Neural-network predictions for possibly hypothetical materials (not calculations).

We ran ML-DFT (r2SCAN) on the (001) surface of Rh2MgNi (P2/m) and found that its work function is 4.21 eV. When amorphous Sm₂O₃ in contact with SiGe is calculated with ML-r2SCAN with hybrid band edges (remark: a learned potential made the glass; this method failed a lab check; 4f levels left out), the electron barrier is 1.77 eV. We ran ML-r2SCAN+rVV10 on Pm-3m AuZn(110) on P-6m2 WN(0001) (remark: this method failed a lab check) and found that its work of separation is 4.24 J/m². When the Ag(Mg) alloy at 400 K is calculated with ML-DFT (r2SCAN), the free energy of segregation to grain boundaries is -0.16 eV. When S_Sb in NaSb (P2₁/c) is calculated with ML-hybrid DFT (HSE06) (remark: further charges may be stable), the transition level above valence band (0/-1) is 0.65 eV. We ran ML-r2SCAN and r2SCAN+rVV10 on Cd₄STe₆Zn₃ (C2/m) and found that its electronic permittivity is 7.52. When O vacancy migration in La₆O₁₂W (R3̄) (ion charge: -2, path: the easiest) is calculated with ML-HSE06 on a learned potential's paths, the migration barrier is 0.89 eV. We ran ML-HSE06 with spin–orbit coupling on the Hg₀.₀₆₂₅Cd₀.₉₃₇₅S₀.₂₅Se₀.₇₅–In₀.₄₃₇₅Al₀.₃₁₂₅Ga₀.₂₅As heterointerface on a (001) ZnTe substrate (remark: this method failed a lab check) and found that its hole barrier from the first layer into the second is -0.81 eV. We ran ML-r2SCAN and HSE06 on CuO₁₄S₂Te₂Tm₂ (P1̄) and found that its static dielectric constant is 9.1. When Co on Ba's site in BaO (Fm-3m) is calculated with ML-r2SCAN with HSE06 band edges (remark: further charges may be stable), the transition level above valence band (0/-1) is 2.49 eV. We ran ML-DFT (r2SCAN) on glassy (SiO₂)₀.₆₄₅(MgO)₀.₂₆₂(Y₂O₃)₀.₀₉₃ (remark: a learned potential made the glass) and found that its estimated gap with tail states is 4.56 eV. We ran ML-DFT (r2SCAN) on a-SiO₂/a-HfO₂ (oxide layer: 75% V + 25% P) (remark: a learned potential made the glass; this method failed a lab check; the HfO2 is largely crystalline) and found that its threshold shift is -0.303 V. We ran an ML model of a learned potential on glassy Si₀.₅₄La₀.₂₆Y₀.₁₆Ti₀.₀₄O₁.₀₆₉N₀.₄₈ and found that its density is 4.31 g/cm³. When 1L MoSe₂/Mg (0001) is calculated with ML-r2SCAN+rVV10, the unrelaxed work of separation is 0.50 J/m². We ran ML-r2SCAN with hybrid band edges on amorphous Sn₀.₈Ti₀.₂O₂ in contact with GaN (remark: a learned potential made the glass; this method failed a lab check) and found that its electron barrier is -0.62 eV. When the (100) Ag₇Hg₂Mg₃ surface (C2/m) is calculated with ML-DFT (r2SCAN), the work function is 4.20 eV. We ran ML-hybrid DFT (HSE06) on amorphous Si16Al10Se50S24 (remark: a learned potential made the glass) and found that its estimated gap without tail states is 2.61 eV. We ran ML-r2SCAN+rVV10 on glassy Ti₄₄Ge₅₆ (at.%) (remark: a learned potential made the glass) and found that its Young's modulus is 102 GPa. When K2TlNpO5 (Immm) is calculated with an ML model of an optimally tuned hybrid with spin-orbit coupling, the estimated band gap is 3.28 eV. When CoO₈RbS₂ (P1̄) is calculated with ML-hybrid DFT (HSE06), the electronic permittivity is 2.96. When V_Se in Ca₂CdSe₃ (P3̄m1) (in the growth that favours it most) is calculated with ML-r2SCAN+rVV10 with HSE06 band edges (remark: further charges may be stable), the formation energy with Fermi level in mid gap is 1.56 eV. When Si_S in GaS (R3̄m) is calculated with ML-r2SCAN+rVV10 with HSE06 band edges (remark: further charges may be stable), the transition level above valence band (0/-1) is 0.86 eV. We ran ML-hybrid DFT (HSE06) on interstitial H in Ti3Sn7O20 (Cmmm) (remark: further charges may be stable) and found that its transition level above valence band (+1/0) is 3.13 eV. When AgGaS₂ (101) [I4̄2d] covered by Ti₆O (101̄1) [P3̄1c] is calculated with ML-r2SCAN+rVV10 with HSE06 band edges (remark: this method failed a lab check), the electron barrier is 0.56 eV.